Approximate values from a learned model.

amorphous Fe alloy (3.534 g/cc) / ML-r2SCAN+rVV10 (remark: a learned potential made the glass) / ΔE_form 0.42 eV per atom
Pb3SeS2 in I4/mmm, at 300 K / ML-r²SCAN / isotopically pure lattice thermal conductivity 1.36 W/mK
LaAgCO4 in P4/nmm, (001) surface, from the bulk band edges / ML-HSE06 / ionisation energy 6.69 eV
SrY2Br8 in P21212, (011) surface plane / ML-r²SCAN / ionisation energy 7.38 eV
GeS2 in P42/nmc, interstitial B / an ML model of the study of a defect (r2SCAN+rVV10, against HSE06's band edges, with one trapped carrier's self-interaction removed) (remark: further charges may be stable) / defect formation energy at mid-gap under the most favorable growth conditions 1.97 eV
amorphous Ge50Sb14Se16S20 / ML-HSE06 (remark: a learned potential made the glass) / estimated energy gap excluding band tails 1.54 eV
Nb2AlN in P63/mmc, interchange of one Al atom and one Nb atom, charge: 0 / ML-r²SCAN / formation energy of a close antisite pair 2.45 eV
Lu6Mn23 in Fm-3m / ML-r²SCAN / shear elastic modulus 65 GPa
BaTiO3/Sr0.5Pb0.5Zr0.75Ti0.25O3 heterojunction (substrate: LaAlO3(001)) / an ML model of a dielectric-dependent hybrid + SOC (remark: this method failed a lab check) / conduction band offset ΔE_c (positive if lower in BaTiO3) 0.85 eV
ordered Zr1.5Ti0.5Sn in Ibam, (010) surface plane / ML-PBEsol / vacuum work function 3.76 eV
ZrPt2N4O16 in P21/c / ML-r2SCAN+rVV10 / hole effective mass m_h* 10.7 mₑ
amorphous silicon yttrium oxynitride (Si0.59Y0.41O1.175N0.413) / ML-r²SCAN (remark: a learned potential made the glass) / energy of formation per atom -2.76 eV per atom
amorphous SiO2/HfO2 with an oxide layer of 75% Ba and 25% Pm / ML-r²SCAN (remark: a learned potential made the glass; this method failed a lab check; the HfO2 is largely crystalline) / threshold voltage shift ΔV_th -1.193 V
CaSc2C6 in Ccce / ML-HSE06 / estimated energy gap 0.00 eV
BaAu4Al in C2/m / ML-r²SCAN / ΔE_f -0.55 eV per atom
Sr2AuZn2 in Amm2 / ML-r²SCAN / Drude plasma frequency 4.17 eV
LaMo10Ag2 in Fmmm / ML-r²SCAN / B_0 173 GPa
a-Y0.46Al0.23Si0.21Hf0.1O1.66 / ML-r2SCAN+rVV10 (remark: a learned potential made the glass) / mass density ρ_m 4.72 g/cm^3
Ho(SO3)F in P21/c / ML-r²SCAN (remark: without LO-TO splitting) / top zone-centre optical mode 1067 cm-1
amorphous Si93Zr4Y3 oxynitride with 30% N / ML-r2SCAN+rVV10 (remark: a learned potential made the glass) / Young's modulus (Y) 115 GPa
HfSiS–ZrSe2 monolayer interface / ML-r2SCAN+rVV10 / ideal work of separation (unrelaxed) 0.27 J/m^2
Sr3TiO5 in I4/mcm, vacant O site / ML-r2SCAN with HSE06 band edges (remark: further charges may be stable) / E(1+/0) - E_VBM 3.90 eV
NbPd2Cu2 in C2/m / ML-r²SCAN / B_0 191 GPa
CoPdAs6 in C2/m, (131) surface plane / ML-r²SCAN / adsorption energy E_ads of H at the r2SCAN level -0.26 eV
a-Ge0.5Te0.24Y0.14Se0.12 / ML-r2SCAN+rVV10 (remark: a learned potential made the glass) / Young's modulus (Y) 45.1 GPa
a-Zn0.55In0.18Sn0.17W0.1O1.46 / ML-r²SCAN (remark: a learned potential made the glass) / zero-frequency dielectric constant 15.4
Np5Sn2Te2 in Cmce, migration of the Np vacancy, path: the easiest / ML-r2SCAN on a learned potential's paths / migration energy 1.20 eV
a-Zr20.8Ga15.1O64.2 / ML-r2SCAN+rVV10 (remark: a learned potential made the glass) / mass density ρ_m 5.35 g/cm^3
Ni(001) on TiC(001) (rock salt structure) / ML-r2SCAN+rVV10 (remark: this method failed a lab check) / separation work 3.61 J/m^2
C22H16O in P-1 / ML-r2SCAN+rVV10 / hole effective mass m_h* 8.5 mₑ
beryllium titanate in R-3, migration of the O vacancy, ion charge: -2, path: the easiest / ML-r2SCAN on a learned potential's paths / migration energy 0.92 eV
Nb3AlN in Cmcm / ML-r²SCAN / B_0 209 GPa